Estimated by a model fitted to DFT

Calculations on a film of WC (11-20) (P-6m2) on CuI (110) (F-43m) with ML-estimated r2SCAN+rVV10 (remark: this method failed a lab check: work of separation) yield a work of separation per unit area of 1.52 J m-2.

With ML-estimated r2SCAN+rVV10, we obtain for a film of RbLuS2 (10-14) (R-3m) on Rb2Se (110) (Fm-3m) a work of separation per unit area of 0.36 J m-2.

With ML-estimated r2SCAN+rVV10, we obtain for Fm-3m K2PdCl6(111) on I4/m Ba2CaWO6(101) a work of separation per unit area of 0.82 J m-2.

With ML-estimated r2SCAN+rVV10, we obtain for a film of HfSiS (001) (P4/nmm) on RuO2 (101) (P4_2/mnm) a work of separation per unit area of 0.73 J m-2.

Calculations on a film of LaNbO4 (110) (C2/c) on Na2O (111) (Fm-3m) with ML-estimated r2SCAN+rVV10 yield a work of separation per unit area of 1.13 J m-2.

Calculations on a film of V3S (101) (I-42m) on ZrH2 (101) (I4/mmm) with ML-estimated r2SCAN+rVV10 yield a work of separation per unit area of 2.61 J m-2.

With ML-estimated r2SCAN+rVV10, we obtain for a film of Ti3AlC (111) (Pm-3m) on PtSe2 (0001) (P-3m1) a work of separation per unit area of 2.12 J m-2.

With ML-estimated r2SCAN+rVV10, we obtain for a film of MnS (100) (Fm-3m) on GeS (001) (Pnma) a work of separation per unit area of 0.48 J m-2.

Calculations on a film of Zr2InN (0001) (P6_3/mmc) on Mg2GeO4 (111) (Fd-3m) with ML-estimated r2SCAN+rVV10 (remark: this method failed a lab check: work of separation) yield a work of separation per unit area of 4.14 J m-2.

With ML-estimated r2SCAN+rVV10, we obtain for a film of Bi3Se4 (0001) (R-3m) on GaN (110) (F-43m) (remark: this method failed a lab check: work of separation) a work of separation per unit area of 0.38 J m-2.

With ML-estimated r2SCAN+rVV10, we obtain for a film of TaO2 (110) (P4_2/mnm) on HfO2 (010) (Pbca) (remark: this method failed a lab check: work of separation) a work of separation per unit area of 1.78 J m-2.

With ML-estimated r2SCAN+rVV10, we obtain for a film of FeNi3 (100) (Pm-3m) on Pb2O3 (10-2) (P2_1/c) (remark: this method failed a lab check: work of separation) a work of separation per unit area of 2.33 J m-2.

Calculations on a film of SrCN2 (01-12) (R-3m) on KErS2 (10-14) (R-3m) with ML-estimated r2SCAN+rVV10 yield a work of separation per unit area of 0.7 J m-2.

With ML-estimated r2SCAN+rVV10, we obtain for a film of ThS2 (100) (Pnma) on BaO (100) (Fm-3m) a work of separation per unit area of 0.42 J m-2.

Calculations on a film of LuS (100) (Fm-3m) on ZrPtGe (100) (Pnma) with ML-estimated r2SCAN+rVV10 yield a work of separation per unit area of 2.27 J m-2.

With ML-estimated r2SCAN+rVV10, we obtain for a film of GaN (100) (F-43m) on LaOCl (001) (P4/nmm) a work of separation per unit area of 0.28 J m-2.

With ML-estimated r2SCAN+rVV10, we obtain for Ga2O3 (010) (β-gallia structure) with a Co (0001) overlayer (remark: this method failed a lab check: a work of adhesion's change between two substrates) an interface separation energy of 2.11 J m-2.

Calculations on Pm-3m PrB6(111) on Fm-3m Pt(111) with ML-estimated r2SCAN+rVV10 yield a work of separation per unit area of 3.33 J m-2.

With ML-estimated r2SCAN+rVV10, we obtain for Pbcm PbO(100) on P63/mmc MoTe2(0001) a work of separation per unit area of 0.28 J m-2.

Calculations on a film of Sc5Ge3 (10-10) (P6_3/mcm) on Mg2GeO4 (110) (Fd-3m) with ML-estimated r2SCAN+rVV10 (remark: this method failed a lab check: work of separation) yield a work of separation per unit area of 3.32 J m-2.

With ML-estimated r2SCAN+rVV10, we obtain for a film of Be (0001) (P6_3/mmc) on AgBr (110) (Fm-3m) (remark: this method failed a lab check: work of separation) a work of separation per unit area of 0.96 J m-2.

With ML-estimated r2SCAN+rVV10, we obtain for a film of FePt (100) (P4/mmm) on ZrO2 (111) (Fm-3m) (remark: this method failed a lab check: work of separation) a work of separation per unit area of 1.4 J m-2.

Calculations on a film of MoTe2 (001) (P2_1/m) on NbGa3 (101) (I4/mmm) with ML-estimated r2SCAN+rVV10 yield a work of separation per unit area of 0.95 J m-2.

With ML-estimated r2SCAN+rVV10, we obtain for a film of RuAl (100) (Pm-3m) on MgSiAs2 (101) (I-42d) (remark: this method failed a lab check: work of separation) a work of separation per unit area of 4.17 J m-2.